Estimated by a model fitted to DFT

According to ML-predicted HSE06, a Ga_Zr substitution paired with an extra, interstitial chlorine atom in monoclinic ZrO2 has a reaction energy gain for Ga_Zr(0) + Cl_i(+2) → Ga_Zr–Cl_i(+2) of 1.61 eV.

At the ML-estimated HSE06 level, a complex of Na on the Hf sublattice and one Na atom in place of a host Hf atom at nearest-neighbour separation in monoclinic HfO2 (space group P21/c) (remark: shallow levels aren't counted) shows a ε(-2/-4) referenced to the valence band edge of 1.99 eV.